{"formula": "TaAs₂Te", "sg": "P-1, no. 2", "case": "(101) face", "xc": "ML-r2SCAN meta-GGA", "work function [eV]": 4.79}